Values estimated by a neural network (not simulated directly)

## LiCoVCl6 [C2]
ML-HSE results
predicted energy gap: 2.89 eV

## Ba3TiTa4O15 [R-3m]
ML-HSE results
predicted energy gap: 4.00 eV

## CsRbGeTe3 [P-1]
ML-HSE results
predicted energy gap: 1.55 eV

## CaIn4Se7 [C2]
ML-HSE results
predicted energy gap: 2.08 eV

## Ca2PbHfO6 [R-3]
ML-HSE results
predicted energy gap: 3.90 eV

## Sn4O6Te5 [P-3m1]
ML-HSE results
predicted energy gap: 0.00 eV

## InWN3 [Pna21]
ML-HSEsol results
predicted energy gap: 2.10 eV

## P16Mo16O87Se [Cm]
ML-HSE results
predicted energy gap: 2.59 eV